# Surrogate-model predictions for possibly hypothetical materials (not calculations)

Calculations on Al₂Na₃O₁₂P₃ in Ia3̄d with ML-HSE yield a predicted band-gap energy of 7.4 eV.
With ML-r²SCAN, we obtain for amorphous La76Si17Ti7 oxide (remark: a learned potential made the glass) a predicted band gap (tail states included) of 3.9 eV.
Calculations on non-crystalline Ge₃₄As₁₉Sb₁₉Te₂₈ with ML-r2SCAN+rVV10 (remark: a learned potential made the glass) yield a mass density of 5.5 g/cm³.
With ML-HSE, we obtain for amorphous Sr49Ti30Si21 oxide (remark: a learned potential made the glass) a predicted band gap (tail states included) of 4.8 eV.
With ML-r2SCAN+rVV10, we obtain for non-crystalline Si₁₅Te₂₂Se₆₃ (remark: a learned potential made the glass) a mass density of 4.2 g/cm³.
Calculations on BeCdCs₄Ge₂ in I4̄ with ML-r²SCAN yield a predicted band-gap energy of 0.8 eV.
With ML-HSE06+SOC, we obtain for Si0.75Ge0.25/Si0.25Ge0.75 on Si0.5Ge0.5(001) (remark: this method failed a lab check) a valence band discontinuity ΔE_v (positive if higher in Si₀.₇₅Ge₀.₂₅) of -0.4 eV.
Calculations on a Ga(010) coating on HfO₂(101) (tetragonal zirconia structure) with ML-r2SCAN+rVV10 (remark: this method failed a lab check) yield a separation work of 0.7 J/m^2.